Estimates, from a fitted model

For each compound: ML-estimated band gap [electronvolts]; ML-estimated volume per atom [Å³]
AlB14Ni = 1.56 7.7
K2CoGe3Se8 = 1.84 28
Ba0.85Sn0.15HI = 2.93 30
O6PdV2 = 1.06 11.9
Cl4K2Mn = 5.01 28
P3RuSi3 = 1.76 16.2
Cs3Bi0.3Sb1.7Br9 = 2.45 38
La0.02Sc0.98NiSb = 0.24 18.8